Estimated by a model fitted to DFT

| Compound | Symmetry | Case | Functional | Result |
|---|---|---|---|---|
| wurtzite ZnO | P6$_{3}$mc | niobium-on-zinc substitution neighboring a titanium-on-zinc substitution | ML-estimated HSE06 | binding energy E$_{b}$ (isolated defects minus complex) for $\mathrm{Nb_{Zn}}^{+1}$ + $\mathrm{Ti_{Zn}}^{+2}$ → ($\mathrm{Nb_{Zn}}$–$\mathrm{Ti_{Zn}}$)$^{+3}$ -0.81 eV |
| C-type Y$_{2}$O$_{3}$ | - | beryllium-on-yttrium substitution neighboring a fluorine-on-oxygen substitution | ML-predicted HSE06 | binding energy E$_{b}$ (isolated defects minus complex) for $\mathrm{Be_{Y}}^{-1}$ + $\mathrm{F_{O}}^{0}$ → ($\mathrm{Be_{Y}}$–$\mathrm{F_{O}}$)$^{-1}$ 0.78 eV |
| Cu2O | Pn-3m | Ti on Cu's site next to interstitial N | ML-estimated HSE06 | binding energy E$_{b}$ (isolated defects minus complex) for $\mathrm{Ti_{Cu}}^{+1}$ + $\mathrm{N_{i}}^{0}$ → ($\mathrm{Ti_{Cu}}$–$\mathrm{N_{i}}$)$^{+1}$ 0.66 eV |
| m-HfO$_{2}$ | - | boron-on-hafnium substitution neighboring a carbon-on-oxygen substitution | ML-estimated HSE06 | binding energy E$_{b}$ (isolated defects minus complex) for $\mathrm{B_{Hf}}^{-1}$ + $\mathrm{C_{O}}^{+6}$ → ($\mathrm{B_{Hf}}$–$\mathrm{C_{O}}$)$^{+5}$ 4.26 eV |
| diamond cubic Si | Fd-3m | O on Si's site next to interstitial vanadium (V, which isn't a vacancy) | ML-predicted HSE06 | binding energy E$_{b}$ (isolated defects minus complex) for neutral defects 2.24 eV |
| β-Si$_{3}$N$_{4}$ | P6$_{3}$/m | aluminum-on-silicon substitution neighboring an indium-on-silicon substitution | surrogate HSE06 | binding energy E$_{b}$ (isolated defects minus complex) for Fermi energy at mid-gap -0.74 eV |
| zinc-blende SiGe | F$\bar{4}$3m | antimony-on-silicon substitution neighboring an interstitial cobalt atom, atomically ordered alloy | estimated HSE06 | binding energy E$_{b}$ (isolated defects minus complex) for Fermi energy at the valence band edge -0.35 eV |
| bixbyite In$_{2}$O$_{3}$ | Ia$\bar{3}$ | sodium-on-indium substitution neighboring an interstitial nickel atom | ML-HSE06 | binding energy E$_{b}$ (isolated defects minus complex) for $\mathrm{Na_{In}}^{-1}$ + $\mathrm{Ni_{i}}^{+2}$ → ($\mathrm{Na_{In}}$–$\mathrm{Ni_{i}}$)$^{+1}$ 2.01 eV |